BeLi$_2$Se$_4$Sn (I$\bar{4}$2m, no. 121), Se-site N, at the chemical potential limit most favorable to the defect; ML-r2SCAN+rVV10 with HSE06 band edges (remark: further charges may be stable); formation energy with the Fermi level at midgap 3.0 eV
Bi$_4$MnS$_7$ (P$\bar{3}$m1, no. 164), interstitial H atom; an ML model of the study of a defect (r2SCAN+rVV10, against HSE06's band edges) (remark: further charges may be stable); ΔE$_f$ of the defect at midgap under optimal growth conditions for its formation 0.7 eV
CaO$_6$Si$_2$Zn (C2/c, no. 15), Zn-on-Ca antisite, at the chemical potential limit most favorable to the defect; ML-r2SCAN with HSE06 band edges (remark: further charges may be stable); formation energy with the Fermi level at midgap 0.5 eV
GeHf$_3$O$_8$ (I$\bar{4}$2m, no. 121), interstitial H atom; an ML model of the study of a defect (r2SCAN, against HSE06's band edges) (remark: further charges may be stable); ΔE$_f$ of the defect at midgap under optimal growth conditions for its formation 1.5 eV